Q: What does ML-DFT (r2SCAN) give for orthorhombic ScRbF₄(011) in No. 46 (from the bulk band edges)?
A: The valence band maximum below the vacuum level is 8.52 eV.

Q: What does ML-DFT (r2SCAN) give for melt-quenched amorphous GeAsSe (atomic ratio Ge:As:Se = 12:24:64) (remark: a learned potential made the glass)?
A: The static dielectric constant ε_0 is 9.3.

Task: estimate the ML-hybrid DFT (HSE06) result for a (01-12) slab of rhombohedral YAlO₃ (yttrium monoaluminate) in No. 167 (from the bulk band edges).
Answer: valence band maximum below the vacuum level 6.17 eV

Task: estimate the ML-DFT (r2SCAN) result for monoclinic Cd₁₁Cs₁₂GeSb₁₂Se₃₆(11-1) in No. 8.
Answer: γ_surf 0.20 J m⁻²